NpMg3Fe2 (P6/mmm) | ML-DFT (r2SCAN) | elastic stiffness constant C12 36 GPa
Ta2CuZn3 (P63/mmc) | ML-DFT (r2SCAN) | elastic stiffness constant C12 110 GPa
ZrCoGe2Sb2 (P4mm) | ML-DFT (r2SCAN) | elastic stiffness constant C12 64 GPa
Sc5Ir6Zn (Immm) | ML-DFT (r2SCAN) | elastic stiffness constant C12 133 GPa